Estimated by a model fitted to DFT

ML-estimated r²SCAN+rVV10 run on hexagonal niobium disilicide (0001) on hexagonal molybdenum disulfide (0001) (remark: this method failed a lab check: work of separation) finished: work of separation = 0.8 J m⁻²
ML-estimated r²SCAN+rVV10 run on Im-3m Fe(110) on C2/m As2Te3(001) (remark: this method failed a lab check: work of separation) finished: work of separation = 2.2 J m⁻²
ML-estimated r²SCAN+rVV10 run on tetragonal Ta3B2(100) on B1 lithium fluoride (100) (remark: this method failed a lab check: work of separation) finished: work of separation = 0.7 J m⁻²
ML-estimated r²SCAN+rVV10 run on cubic lanthanum monosulfide (100) on titanium disilicide (010) [Fddd] finished: work of separation = 1.6 J m⁻²
ML-estimated r²SCAN+rVV10 run on cubic FeNi3(111) on body-centered cubic lithium(111) finished: work of separation = 2.3 J m⁻²
ML-estimated r²SCAN+rVV10 run on orthorhombic V3B4(112) on body-centered cubic lithium(100) finished: work of separation = 2.1 J m⁻²
ML-estimated r²SCAN+rVV10 run on cubic SnF3(111) on rhombohedral thallium(I) oxide (0001) finished: work of separation = 0.3 J m⁻²
ML-estimated r²SCAN+rVV10 run on I4/mcm Hf2Si(001) on Fm-3m SrTe(100) (remark: this method failed a lab check: work of separation) finished: work of separation = 1.3 J m⁻²